ML estimates for real and hypothetical materials

Formula & Symmetry & Case & Method & Remark & (0/+1) CTL above the VBM [eV] \\
\hline
Mo1 N2 Zn1 & P6_3/mmc & Al_Zn & ML-r2SCAN with HSE06 band edges & further charges may be stable & 0.91 \\